Calculated results with some random noise added

[approximate HSE06] 4H-SiC, complex of beryllium substituting for silicon and substitutional fluorine on the carbon sublattice: +1/-1 ionization level above the VBM = 2.29 eV
[approximate HSE06] wurtzite AlN in P63mc, empty Al lattice site paired with the C-on-N substitution at nearest-neighbour distance (remark: C_N–v_Al(+2) can rearrange into a lower defect; C_N–v_Al(+2) may not be converged; C_N–v_Al can rearrange into a lower defect): ε(+2/-2) above the valence band maximum = 3.22 eV
[approximate HSE06] monoclinic HfO2, Si_Hf substitution next to Ti at a Hf site (remark: the host may rearrange around Si_Hf–Ti_Hf(+2)): location of ε(+2/+1) above the valence band edge = 0.8 eV
[approximate HSE06] β-Si3N4, B_Si-Mg_Si complex: transition level for 0/-2 relative to the VBM = 0.81 eV
[approximate HSE06] HfZrO4 in Pc, Sr occupying one Hf site and Ta substituting for Hf side by side, an ordered alloy: thermodynamic charge transition level (-2/-3) from the valence band = 4.87 eV
[approximate HSE06] cubic BN, C_N-O_N complex: transition level above valence band (+1/0) = 0.18 eV
[approximate HSE06] α-quartz SiO2, S_O-S_O pair (remark: at or just beyond a band edge in HSE06): transition level above valence band (0/-1) = 7.85 eV
[approximate HSE06] zinc-blende SiGe, Si vacancy directly beside C at a site normally held by Si, an ordered alloy (remark: C_Si–v_Si(0) can rearrange into a lower defect; C_Si–v_Si can rearrange into a lower defect): transition level for 0/-1 relative to the VBM = -0.11 eV